melt-quenched amorphous Fe0.79Ca0.16C0.05 by ML-r²SCAN (remark: a learned potential made the glass; the modulus is about 15% above a fully relaxed glass's) → Young's modulus (Y) 83 GPa
glassy B0.9Si0.1O1.55 by ML-r²SCAN+rVV10 (remark: a learned potential made the glass) → Young's modulus (Y) 32.3 GPa
glassy BZrTiOxNy (B:Zr:Ti = 43:36:21, O:N = 53:47) by ML-r²SCAN+rVV10 (remark: a learned potential made the glass) → Young's modulus (Y) 124 GPa
glassy AlWOxNy (Al:W = 55:45, O:N = 63:37) by ML-r²SCAN+rVV10 (remark: a learned potential made the glass) → Young's modulus (Y) 127 GPa
glassy ScNbOxNy (Sc:Nb = 58:42, O:N = 53:47) by ML-r²SCAN+rVV10 (remark: a learned potential made the glass) → Young's modulus (Y) 142 GPa
amorphous In76Sr13Ag11 oxide by ML-r²SCAN+rVV10 (remark: a learned potential made the glass) → Young's modulus (Y) 90 GPa
amorphous Si70P14Ca11La5 oxide by ML-r²SCAN+rVV10 (remark: a learned potential made the glass) → Young's modulus (Y) 61 GPa
glassy Ge0.04Sb0.22Te0.35Se0.39 by ML-r²SCAN+rVV10 (remark: a learned potential made the glass) → Young's modulus (Y) 19.1 GPa
amorphous Sb18Y18Te43S21 by ML-r²SCAN+rVV10 (remark: a learned potential made the glass) → Young's modulus (Y) 27.6 GPa
glassy Zr0.56Y0.37Nb0.07O1.85 by ML-r²SCAN+rVV10 (remark: a learned potential made the glass) → Young's modulus (Y) 128 GPa
glassy As0.65Te0.27S0.08 by ML-r²SCAN+rVV10 (remark: a learned potential made the glass) → Young's modulus (Y) 22.2 GPa
glassy Si0.64Ti0.17Mg0.1Al0.09O1.855 by ML-r²SCAN+rVV10 (remark: a learned potential made the glass) → Young's modulus (Y) 74 GPa
amorphous Mo62B38 oxide by ML-r²SCAN+rVV10 (remark: a learned potential made the glass) → Young's modulus (Y) 39.1 GPa
amorphous W50Si43O7 at 3.077 g/cm³ by ML-r²SCAN+rVV10 (remark: a learned potential made the glass) → Young's modulus (Y) 295 GPa
glassy Si0.81Al0.1Y0.09O1.905 by ML-r²SCAN+rVV10 (remark: a learned potential made the glass) → Young's modulus (Y) 71 GPa
melt-quenched amorphous Mo0.63Si0.37 by ML-r²SCAN (remark: a learned potential made the glass; the modulus is about 15% above a fully relaxed glass's) → Young's modulus (Y) 205 GPa